Q: What does ML-DFT-r2SCAN give for Ga6 In3 P2 S1 Ti12 (R-3m)?
A: The ε_2 at 633 nm is 21.

Q: What does ML-DFT-r2SCAN give for B2 Eu1 Hf1 O6 (R-3)?
A: The stiffness coefficient c13 is 76 GPa.

Q: What does ML-r2SCAN+rVV10 give for BaTe(100) covered by AlGa3N4(010) [wurtzite (11-20)]?
A: The d_min (film–substrate) is 2.7 Å.

Task: estimate the ML-DFT-r2SCAN result for BaLa2MgTa (P-1).
Answer: L* value 81

Task: estimate the ML-r2SCAN+rVV10 with HSE06 band edges result for a film of Zr(0001) on Ba2NF(0001) (remark: this method failed a lab check).
Answer: φ_Bp 0.9 eV

Task: estimate the ML-DFT-r2SCAN result for Hg1 Sn2 Zr1 (P4/mmm).
Answer: interband ε_2 at 3 eV 17

Task: estimate the ML-DFT-r2SCAN result for Al4As2O9 (Pbam) (at 300 K).
Answer: percentage contribution of four-phonon processes to the scattering of heat-carrying phonons 3.5

Q: What does ML-DFT-r2SCAN give for Pt1 Te1 Ti1 (F-43m)?
A: The ionic contribution to the dielectric constant is 6.

Task: estimate the ML-r2SCAN+rVV10 result for C7H14ReN10O6Sm (P-1) (remark: 4f levels left out).
Answer: estimated direct-gap volume deformation potential a_V 1.3 eV

Q: What does ML-DFT-HSE06 give for Rb3NaW2O8 (C2/c)?
A: The estimated spin-orbit-corrected direct band-gap energy is 6.6 eV.

Q: What does ML-r2SCAN shifted to the HSE06 gap give for Cl2 Cs5 F7 Li2 Mg1 (P-1)?
A: The birefringence at 589 nm is 0.012.

Q: What does ML-DFT-r2SCAN give for Co1 La1 Ni1 Si2 W1 (Im-3)?
A: The cohesion energy is 5.6 eV/atom.